Values estimated by a neural network for real and hypothetical materials:

Calculations on Ba9Al2Zn8Au5 [R-3m] with ML-r2SCAN yield a predicted energy band gap of 0.00 eV.
Calculations on the (110) surface of Sr3CoRhO6 [C2/c] (from the bulk band edges) with ML-HSE06 yield an ionisation energy of 3.74 eV.
Calculations on I4₁/amd HfSiO₄(101) on Pnma Ca₂Ge(011) with ML-r2SCAN+rVV10 with HSE06 band edges yield a valence-band edge of HfSiO₄ above that of Ca₂Ge of -5.41 eV.
Calculations on Cu₄Mn₂O₁₂RaSr₂ [Cc] with ML-r2SCAN yield an average lattice thermal conductivity κL at 300 K without isotope scattering (Boltzmann transport equation, r2SCAN) of 1.72 W/m-K.
Calculations on Ir₂La₆Rh [P2₁/c] with ML-r2SCAN yield an ωp of 1.93 eV.
With ML-r2SCAN+rVV10, we obtain for Va_Se× in Ca₃Ge₉Pb₄Se₁₆ [P1̄] (at the Se-rich extreme) a ΔEf of 2.28 eV.
Calculations on BiAl0.25Sc0.75O3/KNbO3 on SrZr0.5Ti0.5O3(001) with an ML model of a dielectric-dependent hybrid+SOC (remark: this method failed a lab check) yield a conduction-band edge of KNbO₃ above that of BiAl₀.₂₅Sc₀.₇₅O₃ of -1.01 eV.
With ML-r2SCAN, we obtain for Y2SeS [R-3m] an ωp of 4.22 eV.
With ML-r2SCAN, we obtain for amorphous N₄₁B₃₂Co₁₇Al₁₀ (remark: a learned potential made the glass) a density (d) of 3.68 g/cm³.
Calculations on the (100) Sb₄Se₈Si surface [F4̄3m] with ML-RPBE yield a DFT (RPBE) adsorption energy for S* of 0.65 eV.
Calculations on an amorphous ErScO₃/monolayer MoS₂ gate stack with ML-r2SCAN with hybrid band edges (remark: a learned potential made the glass; this method failed a lab check; 4f levels left out) yield an electron tunneling barrier of 3.27 eV.
With ML-r2SCAN+rVV10, we obtain for Fm-3m Pt(100) on R-3m Bi(01-12) (remark: this method failed a lab check) an interface separation energy of 2.62 J/m^2.
Calculations on NbSbO5 [Cm] with ML-HSE06 yield a predicted energy band gap of 3.89 eV.
With ML-DD-RSH-CAM, we obtain for Mg_Hf in CdHfK₂S₄ [I4̄2m] (remark: further charges may be stable) a (0/-1) charge transition level above the VBM of 1.76 eV.
With ML-r2SCAN, we obtain for the (112) surface of Sc2HfN3 [I4/mmm] a surface energy γ of 1.84 J/m^2.
Calculations on I4/mmm In(110) on I4/mcm SrS2(001) with ML-r2SCAN+rVV10 with HSE06 band edges (remark: this method failed a lab check) yield an n-type SBH of 1.48 eV.
Calculations on Al₆CuRu₅ [Cmcm] with ML-PBEsol yield a ρ(300 K) of 11.2 μΩ-cm.
With ML-r2SCAN+U, we obtain for BaO₆Te₂ [Pm] (remark: without LO-TO splitting) a highest phonon wavenumber at q = 0 (without LO–TO splitting) of 783 cm^-1.
Calculations on Al₂Ca₉In₆Na₂Sb₁₅ [P2₁/c] with ML-r2SCAN+rVV10 yield a bulk modulus K of 40.3 GPa.
With ML-r2SCAN+rVV10, we obtain for amorphous 19.8In₂O₃-27.5ZrO₂-27.5SnO₂-25.1ZnO (mol%) (remark: a learned potential made the glass) a density (d) of 6.24 g/cm³.
Calculations on In4Sn6Se5S10 [P2/m] with ML-r2SCAN+rVV10 yield a shear modulus of 17.1 GPa.
With ML-r2SCAN+rVV10 with HSE06 band edges, we obtain for monolayer Sb2Te3 on Ca2N (remark: this method failed a lab check) an n-type SBH of -0.28 eV.
Calculations on amorphous 61.6TeO₂-14Al₂O₃-22.1SnO₂-2.3Ga₂O₃ (mol%) with ML-r2SCAN (remark: a learned potential made the glass) yield an εs of 14.3.
With ML-r2SCAN, averaged at 300 K, over all directions, we obtain for B₂PbSe₄ [P2₁/c] a direction-averaged hole mass of 1.01 mₑ.